1. AgAlSe<sub>2</sub>O<sub>8</sub> [C2/m, no. 12]: ML-r2SCAN shear modulus of elasticity 29 GPa
2. Ga<sub>2</sub>Zn<sub>12</sub>Al<sub>4</sub>Ti<sub>6</sub>Tb<sub>9</sub> [P6<sub>3</sub>/mmc, no. 194]: ML-r2SCAN shear modulus of elasticity 53 GPa
3. Mo<sub>5</sub>V<sub>2</sub>N<sub>8</sub> [P31m, no. 157]: ML-r2SCAN shear modulus of elasticity 228 GPa
4. Mg<sub>2</sub>Ba<sub>13</sub> [P-1, no. 2]: ML-r2SCAN shear modulus of elasticity 5 GPa
5. Pt<sub>4</sub>Co<sub>3</sub> [I4/mmm, no. 139]: ML-r2SCAN shear modulus of elasticity 97 GPa
6. CrIr8P2 [Immm]: ML-r2SCAN shear modulus of elasticity 136 GPa
7. Pt<sub>4</sub>Ni [I4/m, no. 87]: ML-r2SCAN shear modulus of elasticity 75 GPa
8. Ta<sub>3</sub>Zr<sub>2</sub>Ge<sub>4</sub> [Pnma, no. 62]: ML-r2SCAN shear modulus of elasticity 97 GPa